Values estimated by a neural network for possibly hypothetical materials (not simulated directly).

| compound | space group | theory | m$_h$* [m0] |
|---|---|---|---|
| orthorhombic NiPr$_2$O$_4$ | Cmce | ML-r2SCAN+U | 1.06 |